Machine-learning estimates for possibly hypothetical materials:

tetragonal TmOI (001)/palmierite-type Ba<sub>3</sub>V<sub>2</sub>O<sub>8</sub> (0001) junction
functional: ML-r²SCAN+rVV10 with HSE06 band edges
remark: 4f levels left out
barrier height for holes going from the film to the substrate: -0.89 eV

orthorhombic YCrO<sub>3</sub> (100)/orthorhombic BiInO<sub>3</sub> (010) junction
functional: ML-r²SCAN+rVV10 with HSE06 band edges
barrier height for holes going from the film to the substrate: 0.09 eV

cubic ZnSe (110)/tetragonal TlAlF<sub>4</sub> (001) junction
functional: ML-r²SCAN+rVV10 with HSE06 band edges
barrier height for holes going from the film to the substrate: 0.78 eV

rhombohedral SnSb<sub>2</sub>Te<sub>4</sub> (0001)/cubic Si (100) junction, coincidence cell 2
functional: ML-r²SCAN+rVV10 with HSE06 band edges
barrier height for holes going from the film to the substrate: 0.45 eV

hexagonal InGaO<sub>3</sub> (0001)/zinc-blende AgI (110) junction
functional: ML-r²SCAN+rVV10 with HSE06 band edges
barrier height for holes going from the film to the substrate: -2.45 eV

β-SiB<sub>3</sub> (100)/monoclinic Nb<sub>2</sub>O<sub>5</sub> (100) junction, coincidence cell 2
functional: ML-r²SCAN+rVV10 with HSE06 band edges
barrier height for holes going from the film to the substrate: 2.61 eV

Pnma Sb2S3(100) on Cmc21 Si2N2O(110)
functional: ML-r²SCAN+rVV10 with HSE06 band edges
barrier height for holes going from the film to the substrate: 1.13 eV

F-43m LiZnN(110) on P4/mbm RbAlF4(001)
functional: ML-r²SCAN+rVV10 with HSE06 band edges
barrier height for holes going from the film to the substrate: 5.19 eV